Estimated by a model fitted to DFT

cubic LaMg(111) on top of layered LiNbO2(0001)
functional: ML-r2SCAN+rVV10
remark: this method failed a lab check: work of separation
W_sep: 1.48 J m⁻²

trigonal TiS2(0001) on top of cubic ScPdSb(110)
functional: ML-r2SCAN+rVV10
W_sep: 1.16 J m⁻²

rhombohedral Y2C(0001) on top of orthorhombic RuAs2(010)
functional: ML-r2SCAN+rVV10
remark: this method failed a lab check: work of separation
W_sep: 2.79 J m⁻²

marcasite-type NiSb2(101) on top of hexagonal C(0001)
functional: ML-r2SCAN+rVV10
W_sep: 0.32 J m⁻²

cubic ScAl3(110) on top of rhombohedral RbHoS2(10-14)
functional: ML-r2SCAN+rVV10
remark: this method failed a lab check: work of separation
W_sep: 1.07 J m⁻²

tetragonal Co2B(101) on top of monoclinic ZnV2O6(001)
functional: ML-r2SCAN+rVV10
remark: this method failed a lab check: work of separation
W_sep: 1.47 J m⁻²

Cmc21 Ag2GeS3(100) on P63mc InN(10-10)
functional: ML-r2SCAN+rVV10
W_sep: 0.76 J m⁻²

tetragonal AgAlSe2(103) on top of orthorhombic CaSO4(001)
functional: ML-r2SCAN+rVV10
W_sep: 0.49 J m⁻²

trigonal TiTe2(0001) on top of kagome CoSn(10-10)
functional: ML-r2SCAN+rVV10
W_sep: 1.12 J m⁻²

Immm K2PtS2(011) on Ibam SiSe2(010)
functional: ML-r2SCAN+rVV10
W_sep: 0.23 J m⁻²

γ′-Cu3Al(001) on top of cubic MgAu(110)
functional: ML-r2SCAN+rVV10
W_sep: 2.26 J m⁻²

orthorhombic InS(101) on top of trigonal MgCl2(0001)
functional: ML-r2SCAN+rVV10
W_sep: 0.24 J m⁻²